Estimates for ideal, clean interfaces

Task: estimate the estimated r²SCAN+rVV10 result for Im-3m W(110)/P42/mnm CoF2(100) (remark: this method failed a lab check: work of separation).
Answer: work of separation 2.02 J/m²

Task: estimate the estimated r²SCAN+rVV10 result for Im-3m W(110)/Pm-3m HoRh(110).
Answer: work of separation 3.72 J/m²

Q: What does estimated r²SCAN+rVV10 give for I41md NbAs(001)/P-62m Pt2Ge(10-10)?
A: The work of separation is 4.36 J/m².

Q: What does estimated r²SCAN+rVV10 give for Be(0001) on WB(112) (remark: this method has passed no lab check, and failed one on pairs that react)?
A: The work of separation is 3.51 J/m².

Q: What does estimated r²SCAN+rVV10 give for R-3m PtCoO2(01-12) on Fm-3m CoSi2(110)?
A: The work of separation is 2.72 J/m².

Task: estimate the estimated r²SCAN+rVV10 result for Pm-3m TiTc(100)/Pm-3m PdCu3(110).
Answer: work of separation 3.78 J/m²

Task: estimate the estimated r²SCAN+rVV10 result for Fm-3m Co2MnGe(110)/Fddd Sc2Se3(001) (remark: this method failed a lab check: work of separation).
Answer: work of separation 1.48 J/m²

Q: What does estimated r²SCAN+rVV10 give for I41/amd Sn(101) on I-42d AgAlTe2(110) (remark: this method failed a lab check: work of separation)?
A: The work of separation is 0.52 J/m².

Task: estimate the estimated r²SCAN+rVV10 result for R-3m Sb(0001)/P63/mmc Tc(10-11).
Answer: work of separation 2.24 J/m²

Q: What does estimated r²SCAN+rVV10 give for Al(111) on NiSi2(111) (fluorite structure) (remark: this method has passed no lab check, and failed one on pairs that react)?
A: The work of separation is 1.88 J/m².

Task: estimate the estimated r²SCAN+rVV10 result for Pbam Ca2SnO4(101) on Fm-3m CdF2(110).
Answer: work of separation 1.31 J/m²

Task: estimate the estimated r²SCAN+rVV10 result for Pm-3m TiRe(100) on Pca21 PtGeSe(100) (remark: this method failed a lab check: work of separation).
Answer: work of separation 3.39 J/m²

Q: What does estimated r²SCAN+rVV10 give for Fd-3m Mg2GeO4(110)/Pm-3m TlBr(100)?
A: The work of separation is 0.85 J/m².

Q: What does estimated r²SCAN+rVV10 give for P4/mmm TaRu(101)/P63/mmc BN(0001) (remark: this method failed a lab check: work of separation)?
A: The work of separation is 0.79 J/m².

Task: estimate the estimated r²SCAN+rVV10 result for P6222 NbGe2(10-10)/Amm2 La4O4Se3(110) (remark: this method failed a lab check: work of separation).
Answer: work of separation 1.69 J/m²

Q: What does estimated r²SCAN+rVV10 give for P63/mmc Pr(0001)/P-421m AgYTe2(100) (remark: this method failed a lab check: work of separation)?
A: The work of separation is 1.48 J/m².

Task: estimate the estimated r²SCAN+rVV10 result for Ca(001) on ZnO(10−10) (remark: this method failed a lab check: a work of adhesion's change between two substrates).
Answer: work of separation 1.9 J/m²

Task: estimate the estimated r²SCAN+rVV10 result for R-3m Bi(0001)/Pnma Ru2Si(001).
Answer: work of separation 1.78 J/m²

Task: estimate the estimated r²SCAN+rVV10 result for F-43m InP(110)/Pnma SrHfO3(010).
Answer: work of separation 0.77 J/m²

Q: What does estimated r²SCAN+rVV10 give for Pnma TcP3(100)/P63mc BeO(0001)B?
A: The work of separation is 0.59 J/m².

Task: estimate the estimated r²SCAN+rVV10 result for P-3m1 Ta2C(0001)/Pm-3m MgPd(100).
Answer: work of separation 4.12 J/m²

Q: What does estimated r²SCAN+rVV10 give for Pm-3n Nb3Te(110)/F-43m AlP(110) (remark: this method failed a lab check: work of separation)?
A: The work of separation is 3.37 J/m².

Q: What does estimated r²SCAN+rVV10 give for P6/mmm LaGa2(10-11)/R-3m Bi2Se3(0001) (remark: this method failed a lab check: work of separation)?
A: The work of separation is 0.76 J/m².

Task: estimate the estimated r²SCAN+rVV10 result for P6222 NbSi2(0001)/Pa-3 CuS2(100).
Answer: work of separation 1.73 J/m²